ML estimates for materials that may not exist.

At the ML-r2SCAN+rVV10 with HSE06 band edges level, SnO2-ended BaSnO3(001) with a Sb(0001) overlayer shows an electron Schottky barrier of 0.13 eV.

According to ML-r2SCAN+rVV10 with HSE06 band edges, YOF(0001) with a Ni(001) overlayer has an electron Schottky barrier of 2.98 eV.